Learned estimates of DFT results for known or invented materials (not first-principles results):

## (1 0 0)-oriented Ba<sub>2</sub>ZrTiN<sub>4</sub> surface (P4mm)
ML-RPBE results
energy of adsorption of CO (GGA-RPBE): -1.40 eV

## TiTa3C (Amm2), (131) surface
ML-RPBE results
E<sub>ad</sub> of O using RPBE: -2.94 eV

## (1 1 2)-oriented Sc<sub>5</sub>Cu<sub>2</sub>Bi surface (P4/mmm)
ML-RPBE results
energy of adsorption of OH (GGA-RPBE): -2.47 eV

## (1 1 0)-oriented Sc<sub>3</sub>CrPu<sub>12</sub> surface (P4/mmm)
ML-RPBE results
E<sub>ad</sub> of H using RPBE: -0.65 eV

## (1 1 2)-oriented SrZn<sub>6</sub>Ga<sub>2</sub> surface (P4/mmm)
ML-RPBE results
E<sub>ad</sub> of H using RPBE: 0.10 eV

## (0001)-oriented Au<sub>3</sub>AsS<sub>4</sub> surface (R3)
ML-RPBE results
E<sub>ad</sub> of Cl using RPBE: 0.46 eV

## (1 1 0)-oriented YIr<sub>2</sub>B<sub>2</sub>C surface (I4/mmm)
ML-DFT-r2SCAN results
r²SCAN adsorption energy of CO: -2.39 eV

## (1 1 1)-oriented LaAcCr<sub>2</sub>O<sub>8</sub> surface (I-4m2)
ML-DFT-r2SCAN results
H adsorption energy (r2SCAN): -0.80 eV

## (1 0 0)-oriented Cu<sub>2</sub>Ge surface (Pnma)
ML-BEEF-vdW, on RPBE's structures results
E<sub>ads</sub>(H) from BEEF-vdW: 0.18 eV

## ZrGa2Ge (Amm2), (111) surface
ML-RPBE results
E<sub>ad</sub> of H using RPBE: -0.03 eV

## Mn3Ni4 (Immm), (112) surface
ML-RPBE results
energy of adsorption of OH (GGA-RPBE): -0.51 eV

## (0 1 0)-oriented Ca<sub>2</sub>Ga<sub>2</sub>O<sub>5</sub> surface (Pbca)
ML-DFT-r2SCAN results
H adsorption energy (r2SCAN): 0.15 eV

## (0 0 1)-oriented Ac<sub>32</sub>BTi<sub>24</sub>N<sub>7</sub> surface (Pmmm)
ML-DFT-r2SCAN results
H adsorption energy (r2SCAN): -0.86 eV

## (0 0 1)-oriented PtAu<sub>9</sub>Fe<sub>3</sub> surface (C2/m)
ML-DFT-r2SCAN results
r²SCAN adsorption energy of H<sub>2</sub>O: -0.36 eV

## (1 1 1)-oriented La<sub>3</sub>Ti<sub>3</sub>As<sub>2</sub>PO<sub>3</sub> surface (P4/nmm)
ML-RPBE results
E<sub>ad</sub> of N using RPBE: -1.27 eV

## Sc8Ru7Te2 (Pma2), (111) surface
ML-DFT-r2SCAN results
C adsorption energy (r2SCAN): 1.20 eV

## (1 0 0)-oriented Ca<sub>2</sub>Y<sub>6</sub>Ga<sub>13</sub>Fe<sub>9</sub> surface (I4<sub>1</sub>md)
an ML model of the study of adsorption in HSE06+D4 (starting from r²SCAN's structures) results
E<sub>ads</sub>(F) from HSE06+D4: -2.68 eV

## Ti3ReAl8 (Cmmm), (021) surface
ML-RPBE results
energy of adsorption of OH (GGA-RPBE): -1.24 eV

## (0 0 1)-oriented TiV<sub>2</sub>Se<sub>4</sub> surface (C2/m)
ML-RPBE results
energy of adsorption of CO (GGA-RPBE): -0.82 eV

## (0 1 0)-oriented TaBe surface (Cmcm)
ML-RPBE results
energy of adsorption of CH<sub>3</sub> (GGA-RPBE): -0.11 eV

## (11-21)-oriented Ta<sub>36</sub>HgSi<sub>17</sub>C<sub>18</sub> surface (P-6m2)
ML-RPBE results
E<sub>ad</sub> of H using RPBE: -0.71 eV

## (1 -1 0)-oriented Y<sub>8</sub>MnSc<sub>7</sub>O<sub>24</sub> surface (P-1)
an ML model of the study of adsorption in HSE06 (starting from r²SCAN's structures) results
HSE06 adsorption energy of OH: 0.03 eV

## (1 1 1)-oriented Nb<sub>5</sub>WTe<sub>4</sub> surface (Cmmm)
ML-DFT-r2SCAN results
r²SCAN adsorption energy of CO: -1.75 eV

## Pd2PtZn9 (P-1), (01-1) surface
an ML model of the study of adsorption in HSE06+D4 (starting from r²SCAN's structures) results
E<sub>ads</sub>(N) from HSE06+D4: 1.05 eV